crystal  symmetry  theory  estimated E_gap [eV]
strontium zirconium oxide Sr2ZrO4  Pbam, No. 55  ML-GW (G0W0 from r²SCAN)  5.79